Neural-network predictions for materials that may not exist (not simulated directly).

1. non-crystalline CaSiHfOxNy (Ca:Si:Hf = 51:32:17, O:N = 50:50): ML-r²SCAN+rVV10 (remark: a learned potential made the glass) Young's modulus of elasticity 104 GPa
2. SrBaAg₂Sb₂ (#164): ML-HSE06 hybrid DFT predicted bandgap 0.4 eV
3. MgAl2CrB6Au9 (P63/mmc): ML-r2SCAN meta-GGA modulus of rigidity 44 GPa
4. non-crystalline Ge₂₆Se₃₃Si₁₂Te₂₉: an ML model of a learned potential density (d) 4.4 g/cm^3
5. non-crystalline Ga₂₈Ge₁₂Sb₆Se₅₄: ML-r2SCAN meta-GGA (remark: a learned potential made the glass) static dielectric constant 15
6. Mn₂SnO₅ (#2): ML-HSE06 hybrid DFT ΔE_f -1.8 eV atom⁻¹
7. beryllium monosulfide (#164): ML-HSE06 hybrid DFT ε_inf 4.5
8. BaAl₂O₄(0001)/trigonal La₂O₃(0001) junction: ML-r²SCAN+rVV10 with HSE06 band edges valence band offset of BaAl₂O₄ with respect to La₂O₃ -0.9 eV